Machine-learning estimates, not calculations

ML-predicted HSE06 run on polar orthorhombic HfO2, vacancy of O next to interstitial Cr (remark: shallow levels aren't counted) finished: thermodynamic charge transition level (+4/+3) from the valence band = 2.59 eV